Compound; Space group; System; Functional; Remark; Result
Ba3Mo2O9; Cmcm; Mo on O's site, in the growth that favours it most; ML-r²SCAN with HSE06 band edges; further charges may be stable; formation energy ΔE_f with the Fermi level at the center of the bandgap 0.85 eV
sodium antimonate; Pnna; -; ML-hybrid DFT (HSE06); without LO-TO splitting; highest phonon wavenumber at q = 0 (without LO–TO splitting) 819 1/cm
ordered CrSb0.5P0.5; Pmn21; (102) surface plane; ML-DFT (r2SCAN); -; meta-GGA (r2SCAN) adsorption energy for *N -0.59 eV
amorphous Si61Ba21Ti18 oxide; -; -; ML-r²SCAN+rVV10; a learned potential made the glass; mass density 3.31 g/cc
AuCu3-type HoGa3; -; (110) surface plane; ML-DFT (r2SCAN); -; work function φ 4.04 eV
Mo3GaB8; P6/mmm; (11-22) surface; ML-DFT (r2SCAN); -; surface energy 1.85 J/m2
Mg2NbN3; C2/c; W on Nb's site; ML-hybrid DFT (HSE06); further charges may be stable; E(+1/0) - E_VBM 2.05 eV
Zr(0001) on TiO2(101) (rutile structure); -; -; ML-r²SCAN+rVV10 with HSE06 band edges; -; E_c − E_F at the interface 0.38 eV
TaNb2Al; P42/mmc; -; ML-DFT (r2SCAN); -; predicted bandgap 0.00 eV
NiTi2O5; Pm-3m; -; ML-r²SCAN+U; -; hole effective mass 1.81 m₀
barium hafnium sulfide; C2/m; temperature: 300; ML-r²SCAN+rVV10; -; lattice contribution to the thermal conductivity at 300 K (directional average, single isotope per element, r2SCAN + BTE) 1.45 W m-1 K-1
Sn47Te36Se17 glass; -; -; ML-DFT (r2SCAN); a learned potential made the glass; low-frequency dielectric constant 39.1